In place of calculations or measurements, all entries below give a machine-learned model's estimate of what the named method would yield. Some random noise has been added.

With the ML-hybrid DFT (HSE06) functional, the pair binding energy for neutral defects (energy released on pairing) for a hafnium interstitial defect neighboring a nitrogen interstitial defect in zinc-blende SiGe (F-43m, No. 216, an ordered alloy) works out to about 2.73 eV.
Entry for a complex of a substitutional Li impurity and a substitutional Cl impurity in germanium: ML-hybrid DFT (HSE06) association energy (energy cost of separating the pair) for neutral defects = about 2.5 eV.
With ML-hybrid DFT (HSE06), the binding energy (neutral defects, positive if bound) for interstitial Ta complexed with substitutional Cd in silicon is 2.2 eV.
In ML-hybrid DFT (HSE06), the binding energy (positive if they attract) (between neutral defects) associated with the W–Mn complex (Wᵢ–Mn_Si) in silicon-I is about 2.7 eV.
[ML-hybrid DFT (HSE06)] The E_bind (neutral defects, isolated defects minus complex) for the zirconium-silver pair (ZrSi–AgGe) in zinc blende SiGe (alloy with ordered site occupancy) is about 1.3 eV.
Going by ML-hybrid DFT (HSE06), the interstitial detachment energy (cost of moving the added interstitial far from the cluster, all species neutral) for a single Cu interstitial trapped by a vacancy with three Sb on neighbouring lattice sites in diamond cubic Si (Fd3̄m) should be 2.77 eV.
At the ML-hybrid DFT (HSE06) level, the interstitial-to-cluster binding energy for diamond cubic elemental silicon (Fd-3m, no. 227) containing the Ni_i defect attached to a vacancy with three In on neighbouring lattice sites (remark: all defects neutral) is 1.49 eV.
Within the ML-hybrid DFT (HSE06) approximation, the complex binding energy (> 0 is attractive) for neutral defects for a nearest-neighbor Ru$_{Si}$–Sb$_{Si}$ pair in diamond cubic silicon (Fd-3m) takes the value 1.1 eV.
The entry for an interstitial C atom trapped by the vacancy-centred B4V cluster in diamond cubic silicon records the ML-hybrid DFT (HSE06) interstitial binding energy (relative to the existing neutral cluster and a distant neutral interstitial, positive if bound) as 2.9 eV.
Note on a Hf–F defect pair (Hf_Ge–F_i) in diamond-cubic Ge (Fd-3m): binding energy (positive if they attract) (between neutral defects) with ML-hybrid DFT (HSE06) is 1.91 eV.
For diamond cubic Si (Fd-3m) containing the Fe_i defect attached to the vacancy-dopant cluster Sb4V (remark: all defects neutral), the binding energy of the added interstitial at the ML-hybrid DFT (HSE06) level of theory is 1.4 eV.
The ML-hybrid DFT (HSE06) result for the total vacancy-dopant binding energy of a complex of one vacancy and one Bi and two C on adjoining lattice sites in Si (remark: all defects neutral) is 3.1 eV.
This section concerns C_{i}–Re_{Si} in silicon, whose Eb (isolated defects minus complex) for neutral defects in ML-hybrid DFT (HSE06) is about 2.3 eV.
With the ML-hybrid DFT (HSE06) functional, the binding energy (positive if they attract) (between neutral defects) for Sc on Ge's site next to Sr on Ge's site in zinc-blende SiGe (F-43m, an ordered alloy) works out to 1.3 eV.
